## Ta₆Ti₉Nb₂Re₄ (space group C2, no. 5)
ML-r2SCAN meta-GGA results
bulk modulus B_0: 186 GPa

## Ba₀.₅Pb₀.₅Zr₀.₂₅Ti₀.₇₅O₃/Sr₀.₅Ca₀.₅Sn₀.₂₅Ti₀.₇₅O₃, (001) orientation, at the in-plane lattice constant of K₀.₅Ag₀.₅TaO₃
an ML model of a dielectric-dependent hybrid + spin-orbit coupling results
remark: this method failed a lab check
valence band discontinuity ΔE_v (positive if higher in Ba₀.₅Pb₀.₅Zr₀.₂₅Ti₀.₇₅O₃): 0.87 eV